Estimates, from a fitted model

Columns: ML-estimated Debye θ [kelvins]; ML-estimated formation enthalpy [eV/atom]
AlHfZr 288 -0.38
Ba3LaRu4O12 [Im-3] 398 -2.15
Sb2ScTi3 294 -0.69
IrO7Sc3 520 -2.91
Ag2InLaMg2Sb4 220 -0.49
CrErSi6Y6 386 -0.81
Cu2K2P3 280 -0.40
AsCaI 204 -1.29
B6Fe2Pr5 [R-3m, No. 166] 329 -0.43
Mo6NO6 462 -1.45
Ir2NbSi2 297 -0.70
C2FePr 448 -0.29
Zn3Al2Si6O18 622 -2.95
La4O12Si3 448 -3.65
H12N12O8Sr [R-3, No. 148] 276 -0.42
Li2SrGeO4 492 -2.54
TmPr 166 -0.07
Bi4Ca3Li4 200 -0.80
As2Mn2Na 233 -0.45
AsCdRb 192 -0.48
V0.15Lu0.85 179 -0.02
NbRh2B2 400 -0.60
ordered K1.2Li1.8As2 279 -0.66
FeGa2 401 -0.16
TaTiNbPt 312 -0.56
Ca2ZnP2 401 -1.08
MgCu2Sb [Fm-3m] 260 -0.19
Cr4ErGa8 377 -0.25
Fe5Ga4Mn 370 -0.18
TbFe6Si6 606 -0.47
GeW 398 -0.01
Co3Pr2Yb 178 -0.14